# Output of a DFT surrogate for known or invented materials (not simulated directly)

[ML-DFT-r2SCAN] Ta2Fe3Ge in I4/mmm: plasma frequency = 2.8 eV
[ML-r2SCAN with HSE06's shift] amorphous Hf75La12Ba7K6 oxide (remark: a learned potential made the glass; this method failed a lab check): predicted E_g (Tauc) = 5.5 eV
[ML-r2SCAN+rVV10] Pt(001) on a rock salt-structured MgO(110) substrate (remark: this method failed a lab check): ideal work of separation = 2.1 J/m2
[ML-HSE06 + spin-orbit coupling] MgSe/In0.5625Al0.4375As on a (001) InP substrate (remark: this method failed a lab check): electron barrier from MgSe into In0.5625Al0.4375As = -0.5 eV